Surrogate-model predictions

Cl on N's site next to Li on Al's site in wurtzite AlN in P63mc was studied in estimated HSE, where its Eb for (Cl_N–Li_Al)•• from Cl_N•• + Li_Al× (positive if bound) equals 1.44 eV.
Si on O's site next to Y on Sn's site in rutile SnO2 in P42/mnm was studied in ML-HSE, where its Eb for Fermi level at the valence band maximum (positive if bound) equals 2.68 eV.
Within ML-predicted HSE, the (Mg_C + Ni_i) complex in cubic diamond (C) is found to have an Eb for (Mg_C–Ni_i)× from Mg_C′ + Ni_i• (positive if bound) of 4.17 eV.
The (La_Zn + Nb_Zn) complex in ZnTe was studied in surrogate HSE, where its Eb for Fermi level at the conduction band minimum (positive if bound) equals 0.43 eV.
Within ML-estimated HSE, As on C's site next to interstitial N in 4H-SiC in P63mc is found to have an Eb for neutral pair from neutral constituents (positive if bound) of 1.47 eV.
Within ML-HSE, the (Se_N + Va_B) complex in cubic BN is found to have an Eb for (Se_N–Va_B)• from Se_N• + Va_B× (positive if bound) of 3.54 eV.
Within surrogate HSE, C on S's site next to Mo on W's site in 2H-WS2 in P63/mmc is found to have an Eb for (C_S–Mo_W)× from C_S× + Mo_W× (positive if bound) of -0.06 eV.
The (Nb_Mo + Ti_Mo) complex in 2H-MoS2 was studied in ML-estimated HSE, where its Eb for Fermi level at the valence band maximum (positive if bound) equals -0.05 eV.
Within ML-estimated HSE, the (Mg_Hf + O_i) complex in monoclinic HfO2 in P2_1/c is found to have an Eb for Fermi level at the host's own trapped hole's level (positive if bound) of -0.01 eV.
Within ML-estimated HSE, the (Li_Ga + C_i) complex in GaN is found to have an Eb for Fermi level in the middle of the gap (positive if bound) of 3.16 eV.
Within surrogate HSE, the (As_O + Hf_Al) complex in sapphire (Al2O3) is found to have an Eb for (As_O–Hf_Al)••• from As_O•• + Hf_Al• (positive if bound) of -0.25 eV.
Within ML-predicted HSE, Si on Ga's site next to interstitial Mn in β-Ga2O3 in C2/m is found to have an Eb for (Si_Ga–Mn_i)•• from Si_Ga• + Mn_i• (positive if bound) of -0.38 eV.